Estimated by a model fitted to DFT

Formula	Theory	Remark	Result
tetragonal CuAu(101)/cubic YPd₃(100) interface	surrogate r2SCAN+rVV10	-	work of interfacial separation 2.89 J m⁻²
cubic CoSi(100)/tetragonal PdHg(110) interface	surrogate r2SCAN+rVV10	-	work of interfacial separation 2.4 J m⁻²
orthorhombic SrGd₂O₄(001)/cubic CdSe(110) interface	surrogate r2SCAN+rVV10	-	work of interfacial separation 0.5 J m⁻²
rock-salt ThGe(100)/cubic GaN(110) interface	surrogate r2SCAN+rVV10	this method failed a lab check: work of separation	work of interfacial separation 1.86 J m⁻²
hexagonal BaNiO₃(101̄0)/hexagonal MoSe₂(0001) interface	surrogate r2SCAN+rVV10	-	work of interfacial separation 0.32 J m⁻²
tetragonal MoSi₂(001)/cubic LaNi₂(111) interface	surrogate r2SCAN+rVV10	-	work of interfacial separation 2.96 J m⁻²
tetragonal Sr₂Nb₅O₉(001)/zircon-type CaCrO₄(101) interface	surrogate r2SCAN+rVV10	this method failed a lab check: work of separation	work of interfacial separation 1.64 J m⁻²
hexagonal La(0001)/α-Ti₃SiC₂(0001) interface	surrogate r2SCAN+rVV10	-	work of interfacial separation 3.26 J m⁻²
Ag(111) coating on Sr-ended SrZrO₃(010)	surrogate r2SCAN+rVV10	this method failed a lab check: a work of adhesion's change between two substrates	work of separation (WoS) 0.75 J m⁻²
hexagonal AlN(101̄0)/A-Nd₂O₃(011̄1) interface	surrogate r2SCAN+rVV10	-	work of interfacial separation 2.02 J m⁻²
V(110) coating on Ta-ended TaB₂(0001)	surrogate r2SCAN+rVV10	this method has passed no lab check, and failed one on pairs that react	work of separation (WoS) 5.51 J m⁻²
trigonal AlPO₄(0001)/trigonal SrGeTeO₆(0001) interface	surrogate r2SCAN+rVV10	-	work of interfacial separation 1.96 J m⁻²
hexagonal Nb₄AlC₃(0001)/tetragonal CuGaS₂(101) interface	surrogate r2SCAN+rVV10	this method failed a lab check: work of separation	work of interfacial separation 2.56 J m⁻²
tetragonal Mo₂N(001)/tetragonal TaRu(101) interface	surrogate r2SCAN+rVV10	-	work of interfacial separation 4.56 J m⁻²
face-centered cubic Pd(100)/tetragonal Zr₃Te(100) interface	surrogate r2SCAN+rVV10	-	work of interfacial separation 4.15 J m⁻²
hexagonal Cd(101̄0)/rhombohedral B₁₃C₂(011̄5) interface	surrogate r2SCAN+rVV10	-	work of interfacial separation 1.91 J m⁻²